Machine-learning estimates, not calculations

{"formula": "monoclinic HfO2", "case": "Ti on Hf's site next to W on Hf's site", "xc": "ML-estimated HSE06", "remark": "shallow levels aren't counted", "transition level above valence band (+2/+1) [eV]": 2.9}
{"formula": "4H-SiC", "sg": "P63mc", "case": "interstitial F atom directly beside the Al_Si substitutional defect", "xc": "ML-predicted HSE06", "remark": "shallow levels aren't counted", "ε(0/-2) referenced to the valence band edge [eV]": 1.59}